A fitted model's guesses for possibly hypothetical materials.

[ML-r2SCAN] Rh2RuSc4 in R-3m: reflectance (450 nm) = 40.8 %
[ML-r2SCAN] GaPdRhSn in F-43m: reflectance (450 nm) = 43.3 %